Machine-learning estimates (not first-principles results).

[ML-HSE06 hybrid DFT] Sr4Fe18W5S2O44 in R3: high-frequency relative permittivity = 4.8
[ML-HSE06 hybrid DFT] Fe9Mg3O16 in P2: high-frequency relative permittivity = 5.2